Compound & Symmetry & System & Functional & Result \\
\hline
monoclinic Ba3Cu2Sn2 & C2/m, No. 12 & - & ML-r2SCAN & ε″ (interband, 3 eV) 8.8 \\
trigonal Rb2LiFeH6 & P-3m1, No. 164 & - & ML-r2SCAN & m_h* (ab plane) 48 m_e \\
tetragonal Y2AgZn9 & P4/mmm, No. 123 & - & ML-r2SCAN & reflectance at 550 nm 66.4 % \\
C14H9ClN4O2 & P21 & - & ML-r2SCAN & energy separation between the two lowest conduction bands 0.00 eV \\
hexagonal La2YSi6 & P-62m, No. 189 & (30-32)-oriented surface & ML-r2SCAN & tensile surface stress τ averaged over in-plane directions 1.19 N/m \\
tetragonal Cu2CdGe5S12 & I-4, No. 82 & - & ML-r2SCAN & electron polaron mass 0.303 m_e \\
orthorhombic CaTi2B6 & Immm, No. 71 & - & ML-r2SCAN & ε″ (interband, 1.25 eV) 17.8 \\
TiV5(PO4)6 & P1 & - & ML-r²SCAN+U shifted to the HSE06 gap & birefringence (λ = 589 nm) 0.39 \\
triclinic Ba29Ti4Al7N25 & P-1, No. 2 & - & ML-r2SCAN & magnetic moment per atom 0.002 μ_B/atom \\
triclinic Fr3Rb2TiCu6Cl15 & P-1, No. 2 & - & ML-HSE06 & birefringence 0.127 \\
rhombohedral Ra6BiFe(BO3)6 & R-3, No. 148 & for T = 300 K & ML-r²SCAN+U & median mean free path of heat carriers 21.1 nm \\
monoclinic Li3ThCr2Bi3Se9 & C2/m, No. 12 & - & ML-r2SCAN & ΔH_f (incl. SOC) -0.98 eV/atom \\